Estimates for ideal, clean interfaces

- cubic TiIr3 (110) deposited on rhombohedral BaNiF6 (11-20): surrogate r²SCAN+rVV10 (remark: this method failed a lab check: work of separation) separation work 2.73 J m-2
- hexagonal SrAs (10-10) deposited on tetragonal Ba2SnO4 (001): surrogate r²SCAN+rVV10 separation work 0.62 J m-2
- cubic PdCu3 (110) deposited on hexagonal Co (0001): surrogate r²SCAN+rVV10 separation work 3.04 J m-2
- tetragonal Zr5Te4 (100) deposited on cubic NaCl (110): surrogate r²SCAN+rVV10 (remark: this method failed a lab check: work of separation) separation work 0.53 J m-2
- Li (110) bonded to MgF2 (110) (rutile structure): surrogate r²SCAN+rVV10 (remark: this method failed a lab check: a work of adhesion's change between two substrates) ideal work of separation (W_sep) 0.81 J m-2
- tetragonal PrSF (001) deposited on hexagonal WSe2 (0001): surrogate r²SCAN+rVV10 separation work 0.3 J m-2
- P63/mmc Pt2Si3(0001) on Pa-3 CuS2(110): surrogate r²SCAN+rVV10 separation work 1.39 J m-2
- fcc Cu (111) deposited on orthorhombic Zr2Se (010): surrogate r²SCAN+rVV10 separation work 2.77 J m-2
- tetragonal SrHBr (001) deposited on tetragonal Pb2ZrTiO6 (110) [perovskite (100)]: surrogate r²SCAN+rVV10 separation work 0.5 J m-2
- orthorhombic MoP2 (010) deposited on tetragonal Pd4S (100): surrogate r²SCAN+rVV10 separation work 3.06 J m-2
- tetragonal Cs2HgO2 (110) deposited on orthorhombic Nd2S3 (101): surrogate r²SCAN+rVV10 separation work 0.88 J m-2
- hexagonal TaB2 (0001) deposited on orthorhombic YFeO3 (110): surrogate r²SCAN+rVV10 (remark: this method failed a lab check: work of separation) separation work 2.47 J m-2
- P63/mmc Sr(10-11) on Im-3m Li(110): surrogate r²SCAN+rVV10 separation work 0.81 J m-2
- Cu3Au-type VIr3 (111) deposited on hexagonal PrBr3 (10-10): surrogate r²SCAN+rVV10 (remark: this method failed a lab check: work of separation) separation work 0.56 J m-2
- Hf(0001) on MoB(112) (α-MoB structure): surrogate r²SCAN+rVV10 (remark: this method has passed no lab check, and failed one on pairs that react) ideal work of separation (W_sep) 4.53 J m-2
- cubic Fe3O4 (100) deposited on orthorhombic perovskite SrNbO3 (010): surrogate r²SCAN+rVV10 separation work 2.74 J m-2
- Pm-3m TiTc(110) on P21/c LaTaO4(100): surrogate r²SCAN+rVV10 (remark: this method failed a lab check: work of separation) separation work 1.54 J m-2
- tetragonal InBi (001) deposited on cubic Rb2SnCl6 (100): surrogate r²SCAN+rVV10 (remark: this method failed a lab check: work of separation) separation work 0.18 J m-2
- TaN (11-20) [P-6m2] deposited on rhombohedral B (11-20): surrogate r²SCAN+rVV10 (remark: this method failed a lab check: work of separation) separation work 3.39 J m-2
- tetragonal RbAlF4 (001) deposited on matlockite-type BaHCl (001): surrogate r²SCAN+rVV10 separation work 0.07 J m-2
- I4/mmm Bi2O2Se(112) on Fd-3m Ge(110): surrogate r²SCAN+rVV10 separation work 0.92 J m-2
- body-centered cubic Mo (100) deposited on rhombohedral Ba3Nb2O8 (01-12): surrogate r²SCAN+rVV10 (remark: this method failed a lab check: work of separation) separation work 1.05 J m-2
- Pm-3m TiRu(100) on Pnma Ir3Si4(100): surrogate r²SCAN+rVV10 separation work 5.22 J m-2
- Fm-3m CdF2(110) on Fd-3m MgSc2S4(110): surrogate r²SCAN+rVV10 separation work 1.07 J m-2
- P6422 TaSi2(10-11) on P63mc CdBr2(0001): surrogate r²SCAN+rVV10 (remark: this method failed a lab check: work of separation) separation work 0.24 J m-2
- cubic La (100) deposited on cubic BaSnO3 (100): surrogate r²SCAN+rVV10 (remark: this method failed a lab check: work of separation) separation work 3.35 J m-2
- cubic Ca (111) deposited on cubic AlP (111)A: surrogate r²SCAN+rVV10 (remark: this method failed a lab check: work of separation) separation work 1.88 J m-2
- cubic V3Sb (111) deposited on inverse perovskite Ti3InN (111): surrogate r²SCAN+rVV10 separation work 3.59 J m-2
- tetragonal SnO2 (110) deposited on rhombohedral SbI3 (10-11): surrogate r²SCAN+rVV10 separation work 0.61 J m-2
- hexagonal WS2 (0001) deposited on tetragonal CuGaS2 (103): surrogate r²SCAN+rVV10 separation work 0.26 J m-2
- Pm-3m ZrRu(110) on Fm-3m ThGe(100): surrogate r²SCAN+rVV10 separation work 2.9 J m-2
- cubic LaRh2 (111) deposited on cubic Na2S (111): surrogate r²SCAN+rVV10 (remark: this method failed a lab check: work of separation) separation work 0.89 J m-2